Output of a DFT surrogate for materials that may not exist

At the ML-r²SCAN+rVV10 level, Sn(100) on NbSi2(11−21) (C40 structure) (remark: this method failed a lab check) shows a work of separation of 1.74 J/m².
At the ML-r²SCAN+rVV10 level, Ta(110) on WSi2(101) (molybdenum disilicide structure) (remark: this method failed a lab check) shows a work of separation of 4.53 J/m².
At the ML-r²SCAN+rVV10 level, Bi(0001) on WSi2(001) (molybdenum disilicide structure) (remark: this method failed a lab check) shows a work of separation of 1.01 J/m².
According to ML-r²SCAN+rVV10, a film of Sc (0001) on Al₂O₃ (100) (β-gallia type) (remark: this method failed a lab check) has a work of separation of 1.04 J/m².
According to ML-r²SCAN+rVV10, a film of Cu (001) on FeSi-structured RhSi (110) (remark: this method failed a lab check) has a work of separation of 3.00 J/m².
At the ML-r²SCAN+rVV10 level, a film of Ru (0001) on SiC (101̄0) (4H type) (remark: this method failed a lab check) shows a work of separation of 3.65 J/m².
At the ML-r²SCAN+rVV10 level, Pd(001) on Si-ended W5Si3(110) (W5Si3 structure) (remark: this method failed a lab check) shows a work of separation of 4.22 J/m².
At the ML-r²SCAN+rVV10 level, a film of Sr (001) on spinel-structured ZnGa₂O₄ (001) (remark: this method failed a lab check) shows a work of separation of 1.82 J/m².
According to ML-r²SCAN+rVV10, a film of Ir (001) on Nb-terminated aluminium diboride-structured NbB₂ (0001) (remark: this method failed a lab check) has a work of separation of 6.59 J/m².
According to ML-r²SCAN+rVV10, a film of Cu (001) on ThH2-structured Pt₂Si (112) (remark: this method failed a lab check) has a work of separation of 3.18 J/m².
According to ML-r²SCAN+rVV10, a film of Pb (111) on FeB-structured TiSi (001) (remark: this method failed a lab check) has a work of separation of 1.33 J/m².
According to ML-r²SCAN+rVV10, a film of Bi (0001) on Ti-terminated 211 MAX-structured Ti₂SC (0001) (remark: this method failed a lab check) has a work of separation of 1.96 J/m².
At the ML-r²SCAN+rVV10 level, NiAl(110) on Al2O3(01−12) (corundum structure) (remark: this method failed a lab check) shows a work of separation of 1.21 J/m².
According to ML-r²SCAN+rVV10, RuAl(110) on Li2O(110) (antifluorite structure) (remark: this method failed a lab check) has a work of separation of 1.34 J/m².
According to ML-r²SCAN+rVV10, a film of Ta (110) on Al-terminated 211 MAX-structured V₂AlC (0001) (remark: this method failed a lab check) has a work of separation of 4.32 J/m².
At the ML-r²SCAN+rVV10 level, Al(111) on BaO-ended BaSnO3(001) (cubic perovskite structure) (remark: this method failed a lab check) shows a work of separation of 0.81 J/m².
At the ML-r²SCAN+rVV10 level, a film of W (110) on B-terminated rhenium diboride-structured ReB₂ (0001) (remark: this method failed a lab check) shows a work of separation of 4.86 J/m².
According to ML-r²SCAN+rVV10, a film of Cr (110) on GeO₂ (101) (rutile type) (remark: this method failed a lab check) has a work of separation of 3.24 J/m².
According to ML-r²SCAN+rVV10, a film of Pb (001) on Si-terminated caesium chloride-structured RuSi (111) (remark: this method failed a lab check) has a work of separation of 1.46 J/m².
At the ML-r²SCAN+rVV10 level, a film of NiAl (110) on rock salt-structured VC (001) (remark: this method failed a lab check) shows a work of separation of 2.21 J/m².
At the ML-r²SCAN+rVV10 level, a film of Li (110) on Sr-terminated orthorhombic perovskite-structured SrZrO₃ (101) (remark: this method failed a lab check) shows a work of separation of 0.94 J/m².
At the ML-r²SCAN+rVV10 level, a film of CuAu (101) on Ta-terminated 211 MAX-structured Ta₂AlC (0001) (remark: this method failed a lab check) shows a work of separation of 4.20 J/m².
According to ML-r²SCAN+rVV10, Na(110) on Ti-ended TiB2(0001) (aluminium diboride structure) (remark: this method failed a lab check) has a work of separation of 1.44 J/m².
At the ML-r²SCAN+rVV10 level, a film of Cd (0001) on molybdite-structured MoO₃ (100) (remark: this method failed a lab check) shows a work of separation of 0.64 J/m².